ML-BEEF-vdW, on RPBE's structures gives the (010) Sr4CaSi2 surface (Pmc21) a ΔE_CO* (BEEF-vdW) of -1.4 eV.
ML-DFT (r2SCAN) gives the (110) LaYN2 surface (P4/mmm) a VBM depth below vacuum of 2.8 eV.
ML-DFT (r2SCAN) gives a neutral N-site vacancy (VN) in MnFe3B18Au4N16 (Cm) (N-rich conditions) a formation energy E_f of 4.8 eV.
ML-r²SCAN with HSE06's shift predicts that amorphous HfO2–B2O3–La2O3 (64.9 mol% HfO2, 20.9 mol% B2O3, 14.2 mol% La2O3) (remark: a learned potential made the glass; this method failed a lab check) has a predicted Tauc bandgap Eg of 5.8 eV.
ML-DFT (r2SCAN) predicts that Ba at infinite dilution in Au (Fm-3m) has a heat of solution with respect to the pure elemental solute of -0.3 eV.
ML-DFT (r2SCAN) predicts that GdTi2O4 (P-1) has a predicted band gap of 0.2 eV.
ML-DFT (r2SCAN) predicts that ordered Ga0.2Al0.8N (Cmc21) has an ε_elec from r2SCAN of 4.4.
ML-r²SCAN+rVV10 predicts that DyAg3Te3 (R-3) (remark: without LO-TO splitting) has a top zone-centre optical mode of 145 1/cm.
ML-DFT (r2SCAN) predicts that amorphous La61Si30Pt9 oxynitride with 24% N (remark: a learned potential made the glass) has a predicted band gap (tail states included) of 3.0 eV.
ML-r²SCAN+rVV10 predicts that amorphous SnO2-SiO2-In2O3 (molar ratio 82.5:11.6:5.8) (remark: a learned potential made the glass) has a gravimetric density of 6.2 g/cm3.
ML-DFT (r2SCAN) gives Co5Cu2Al (Pbam) a bulk resistivity at room temperature of 10 micro-ohm cm.
ML-r²SCAN+rVV10 predicts that AgInO2(01-12)/ilmenite-type CaSnO3(01-12) (remark: this method failed a lab check) has a W_sep of 1.3 J/m2.
ML-DFT (r2SCAN) predicts that the (001) surface of Y4Pd4Mg3 (C2/c) has a work function φ of 3.3 eV.
ML-r²SCAN+rVV10 gives amorphous Ta85Ga15 oxide (remark: a learned potential made the glass) an E of 89 GPa.
ML-DFT (PBEsol) predicts that the (2-1-13) MgMn8Cr2Ga7Ir4Pd4 surface (P31m) has a surface energy γ of 1.8 J/m2.
ML-DFT (r2SCAN) predicts that the (101) Li3Sr2MgSb4 surface (P-4m2) has a surface energy γ of 0.6 J/m2.
ML-r²SCAN+rVV10 gives the (001) Cs2KNbTe2S2 surface (Fddd) a surface energy γ of 0.2 J/m2.
ML-HSE06+SOC gives the junction between In0.0625Ga0.9375As0.8125P0.1875 and Al0.75Ga0.25As0.875P0.125, strained to GaAs (001) (remark: this method failed a lab check) a conduction band offset ΔEc (positive if lower in In0.0625Ga0.9375As0.8125P0.1875) of 0.2 eV.
ML-DFT (r2SCAN) gives Ni2PdAs (Cmcm) (remark: without LO-TO splitting) a top zone-centre optical mode of 287 1/cm.
ML-r²SCAN+rVV10 gives single-layer Bi2Te3 contacted by Tl(10-10) a work per unit area to rigidly separate the interface of 0.5 J/m2.
ML-DFT (r2SCAN) gives the Al_P–P_Al double antisite in Al9P (P4/mmm) (charge: 0) a formation energy of a pair of neighbouring anti-site defects of 0.4 eV.
ML-DFT (r2SCAN) gives the (110) cubic double perovskite Rb2NaBiF6 surface a surface energy γ of 0.3 J/m2.
ML-DFT (r2SCAN) predicts that Nb2MnC (Pmma) has a predicted band gap of 0.0 eV.
ML-DFT (r2SCAN) predicts that Mn2AlC (R-3m) has a bulk modulus B of 144 GPa.